Surrogate-model predictions

ML-predicted r²SCAN+rVV10 run on cubic ScNiSb(110)/monoclinic ZrSe3(001) junction finished: work of separation W_sep = 1.09 J/m^2
ML-predicted r²SCAN+rVV10 run on cubic CoGa(110)/WC-type MoP(10-10) junction finished: work of separation W_sep = 2.68 J/m^2
ML-predicted r²SCAN+rVV10 run on P-421c Pd4Se(100) on Fdd2 Ag2O3(010) (remark: this method failed a lab check: work of separation) finished: work of separation W_sep = 3.22 J/m^2
ML-predicted r²SCAN+rVV10 run on cubic ScPd3(100)/tetragonal SnF4(001) junction (remark: this method failed a lab check: work of separation) finished: work of separation W_sep = 2.28 J/m^2